These calculated values have been blurred a little, so none is exact

{"compound": "diamond cubic Si", "space_group": "Fd-3m", "system": "As-N pair (As_Si–N_i)", "method": "approximate DFT-HSE06", "transition level above valence band (+2/0) [eV]": 0.45}
{"compound": "baddeleyite-type HfO2", "system": "Ta-Zr pair (Ta_Hf–Zr_Hf)", "method": "approximate DFT-HSE06", "transition level below conduction band (0/-1) [eV]": 0.93}
{"compound": "beta-Ga2O3", "space_group": "C2/m", "system": "Ca-Li pair (Ca_Ga–Li_i)", "method": "approximate DFT-HSE06", "binding energy (positive if they attract) (Fermi level at the conduction band's bottom) [eV]": 1.24}
{"compound": "α-Al2O3", "system": "Hf-Zr pair (Hf_Al–Zr_Al)", "method": "approximate DFT-HSE06", "binding energy (positive if they attract) (Hf_Al(+1) + Zr_Al(0) → Hf_Al–Zr_Al(+1)) [eV]": 0.6}
{"compound": "indium gallium zinc oxide InGaZnO4", "space_group": "P2/m", "system": "Si-H pair (Si_Ga–H_i), an ordered alloy", "method": "approximate DFT-HSE06", "binding energy (positive if they attract) (Si_Ga(+1) + H_i(+1) → Si_Ga–H_i(+2)) [eV]": -0.04}
{"compound": "4H-SiC", "space_group": "P63mc", "system": "defect pair of a Sc atom occupying a Si lattice site and a vanadium atom occupying a Si lattice site", "method": "approximate DFT-HSE06", "transition level above valence band (+1/0) [eV]": 0.44}
{"compound": "ordered Hf0.5Zr0.5O2", "space_group": "Pc", "system": "Si-W pair (Si_Hf–W_Hf), an ordered alloy", "method": "approximate DFT-HSE06", "remark": "some electrons of Si_Hf–W_Hf(-3) may be the host's own; some electrons of Si_Hf(-2) may be the host's own", "binding energy (positive if they attract) (Si_Hf(-2) + W_Hf(-1) → Si_Hf–W_Hf(-3)) [eV]": 0.43}
{"compound": "2H-WSe2", "space_group": "P63/mmc", "system": "N on Se's site next to Nb on W's site", "method": "approximate DFT-HSE06", "transition level above valence band (-1/-2) [eV]": 0.62}